Estimates, from a fitted model

Table. ML-estimated volume per atom [Å³].
K3PdF5 | 17.16
Ti0.25Zr0.25Hf0.25Sn0.2475Ge0.0025O2 | 11.45
BH10V3NF4 | 8.86
Sc2NSi2 | 14.96
Na0.85Ag0.15BC4O8 | 12.48
SbPd5Se | 16.53
Li9Sn4 | 18.43
SrMg2F6 | 13.12
LiCuO2 | 9.55
CsZrBr5 | 35.6
Zn0.81Cd0.19Te | 29.1
MnV(TeO4)2 (P21/c) | 13.21
Na2BeGe4H8O14 | 10.79
W3Co5 | 12.37
AgP4PrS12 | 23.4
TeH10C4Se2Cl4 | 15.10
LiBe2H3P2O8F2 | 9.88
Tb4Sn3B2C8 | 14.43
Hf2CTe (P63/mmc) | 17.39
K5AgAs2 | 33.4
Ca0.85Sr0.15S | 23.6
HgH6Ge6INO3 | 16.79
Ge3LaMn | 19.58
La2Nb2O7 | 13.48